Estimated by a model fitted to DFT

surrogate HSE06 gives a vacancy of Hf next to interstitial Fe in HfO2 (space group Pca21) (remark: shallow levels aren't counted) a triple acceptor level (2-/3-) above Ev of 3.93 eV.